# Approximate values from a learned model for known or invented materials (not calculations)

ML-r2SCAN+rVV10 with HSE06 band edges run on Sr(111) deposited on β-gallia-type Al2O3(100) finished: ΦBn = 1.06 eV
ML-r2SCAN+rVV10 with HSE06 band edges run on Sb(0001) on Al2O3(01−12) (corundum structure) finished: ΦBn = 4.69 eV